Estimates, from a fitted model

For each compound: ML-estimated band gap [electron volts]; ML-estimated low-frequency dielectric constant
La0.15Al1.85ZnSe4 is 3.27 9
Fe(ClO3)2 (P21) is 3.12 6.4
HfNb2AgSe10 is 0.90 17
Tl8Pb2IBr13 is 2.60 29
Sc4VSiTe3S3 is 0.38 20
Ba2Ni0.5Zn0.5TeO6 is 3.37 15
Mg1.98Y0.02Ge is 0.67 22
LiSc0.9In0.1As2O7 is 5.21 10
La0.16FeSb1.84Te is 0.22 37
COSe is 4.97 3.1
Cs3Rb2Er3Ge6Se19 is 2.07 11
Sr4SbAsO is 1.41 23
Mg2PbO4 is 2.79 11
Zn0.7Cu0.3O is 2.24 11
Zr0.94Ti0.06S3 is 1.89 10
Ga0.6Zn0.4S0.55P0.45 is 2.40 10
S0.9Se0.1 is 2.42 6.1
In1.12Cu0.88Se2.01 is 1.03 12
SrIn2Si4Ir4 is 0.32 29
Ba3Y2WO9 is 3.50 30
CsTl(GeO3)2 is 3.10 10
Ga4Fe(SbS5)2 is 1.86 15
Ca3Ge3Li6Au2O15 is 3.10 10
RbHTeOF4 is 5.58 6.7
KNb3(NdTe3)4 is 0.37 23
Cs3PdF5 is 3.37 6.0
K2LiBiCl6 is 3.33 12
AgPrTiO4 is 3.04 42
ErYO3 is 5.80 16
Ba3GaS4I is 3.44 11
Cd3Gd2(PSe4)4 is 2.06 12
NASICON-type Zr2AgP3O12 is 5.37 12